Cs<sub>3</sub>P<sub>6</sub>N<sub>11</sub> (P4<sub>1</sub>32, cubic) by ML-r2SCAN -> electronic part of the relative permittivity (ε<sub>el</sub>) 3.65
Tb2NiMnO6 (P21/c) by ML-r2SCAN+U and HSE06 -> electronic part of the relative permittivity (ε<sub>el</sub>) 5.32
rubidium iodide (Fm-3m, cubic) by ML-r2SCAN and r2SCAN+rVV10 -> electronic part of the relative permittivity (ε<sub>el</sub>) 2.69
Cd<sub>5</sub>MnBr<sub>12</sub> (C2/m, monoclinic) by ML-HSE06 -> electronic part of the relative permittivity (ε<sub>el</sub>) 3.76
InCrS<sub>2</sub> (Cm, monoclinic) by ML-r2SCAN and r2SCAN+rVV10 -> electronic part of the relative permittivity (ε<sub>el</sub>) 11.6
Be<sub>2</sub>LaTaO<sub>6</sub> (P1, triclinic) by ML-HSE06 -> electronic part of the relative permittivity (ε<sub>el</sub>) 3.93
Ba<sub>6</sub>LaY<sub>3</sub>In<sub>2</sub>O<sub>15</sub> (Cmc2<sub>1</sub>, orthorhombic) by ML-HSE06 -> electronic part of the relative permittivity (ε<sub>el</sub>) 3.74
BiCoS (P213) by ML-r2SCAN -> electronic dielectric permittivity ε<sub>el</sub> (r2SCAN meta-GGA) 27.4
AlRu2O6 (Cmmm) by ML-HSE06, on the structure from r2SCANh -> optical dielectric constant ε<sub>∞</sub> calculated with HSE06 10.4
K<sub>2</sub>Sr<sub>6</sub>As<sub>2</sub>P<sub>5</sub> (P-1, triclinic) by ML-HSE06 -> electronic part of the relative permittivity (ε<sub>el</sub>) 6.54
MgZn<sub>2</sub>N<sub>2</sub> (P-3m1, trigonal) by ML-HSE06 -> electronic part of the relative permittivity (ε<sub>el</sub>) 6.64
Sr(SH)<sub>2</sub> (P-3m1, trigonal) by ML-r2SCAN -> electronic dielectric permittivity ε<sub>el</sub> (r2SCAN meta-GGA) 3.17
KGdSe<sub>2</sub> (R-3m, rhombohedral) by ML-HSE06 -> electronic part of the relative permittivity (ε<sub>el</sub>) 4.98
CaLu3As3O13 (P-1) by ML-HSE06 -> electronic part of the relative permittivity (ε<sub>el</sub>) 3.23
gallium oxyhydroxide (R3m, rhombohedral) by ML-r2SCAN -> electronic part of the relative permittivity (ε<sub>el</sub>) 3.23
Sm3VO7 (P1) by ML-HSE06 -> electronic part of the relative permittivity (ε<sub>el</sub>) 3.95
OsBiSe (P2<sub>1</sub>, monoclinic) by ML-r2SCAN -> electronic part of the relative permittivity (ε<sub>el</sub>) 22.2
LaCuNb<sub>2</sub>O<sub>7</sub>Cl (P4/mmm, tetragonal) by ML-HSE06 -> electronic part of the relative permittivity (ε<sub>el</sub>) 4.63
ThMo<sub>6</sub>Te<sub>8</sub> (R-3, rhombohedral) by ML-r2SCAN -> electronic dielectric permittivity ε<sub>el</sub> (r2SCAN meta-GGA) 19.2
TiGe<sub>7</sub>O<sub>16</sub> (P2/m, monoclinic) by ML-r2SCAN -> electronic part of the relative permittivity (ε<sub>el</sub>) 4.39
PbSc<sub>2</sub>Te<sub>4</sub> (I4<sub>1</sub>/amd, tetragonal) by ML-r2SCAN -> electronic dielectric permittivity ε<sub>el</sub> (r2SCAN meta-GGA) 13.0
Al<sub>3</sub>CoS<sub>6</sub> (P2<sub>1</sub>/m, monoclinic) by ML-r2SCAN and r2SCAN+rVV10 -> electronic part of the relative permittivity (ε<sub>el</sub>) 7.45
CaNi<sub>3</sub>(TiO<sub>3</sub>)<sub>4</sub> (R32, rhombohedral) by ML-HSE06 -> electronic part of the relative permittivity (ε<sub>el</sub>) 5.24
ZrBa2F8 (C2/m) by ML-r2SCAN and r2SCAN+rVV10 -> electronic part of the relative permittivity (ε<sub>el</sub>) 2.36
GaAl<sub>2</sub>P<sub>3</sub> (Cc, monoclinic) by ML-HSE06 -> electronic part of the relative permittivity (ε<sub>el</sub>) 7.81
YKTe<sub>2</sub> (P-42<sub>1</sub>m, tetragonal) by ML-r2SCAN -> electronic dielectric permittivity ε<sub>el</sub> (r2SCAN meta-GGA) 6.13
LiBaAgSiS4 (I-4) by ML-r2SCAN -> electronic dielectric permittivity ε<sub>el</sub> (r2SCAN meta-GGA) 4.99
Hf<sub>4</sub>Zr<sub>16</sub>O<sub>37</sub>Se (P1, triclinic) by ML-r2SCAN -> electronic dielectric permittivity ε<sub>el</sub> (r2SCAN meta-GGA) 5.79
InAl<sub>2</sub>F<sub>9</sub> (P321, trigonal) by ML-HSE06 -> electronic part of the relative permittivity (ε<sub>el</sub>) 1.96
Cu<sub>2</sub>MoO<sub>5</sub> (P2<sub>1</sub>/c, monoclinic) by ML-HSE06 -> electronic part of the relative permittivity (ε<sub>el</sub>) 4.13
Sr<sub>3</sub>Co<sub>3</sub>(TeO<sub>6</sub>)(PO<sub>4</sub>)<sub>2</sub> (P321, trigonal) by ML-r2SCAN+U and HSE06 -> electronic part of the relative permittivity (ε<sub>el</sub>) 3.03
CaCd<sub>16</sub>Co<sub>2</sub>Hg<sub>16</sub>Se<sub>4</sub>O<sub>32</sub> (P1, triclinic) by ML-r2SCAN -> electronic part of the relative permittivity (ε<sub>el</sub>) 6.04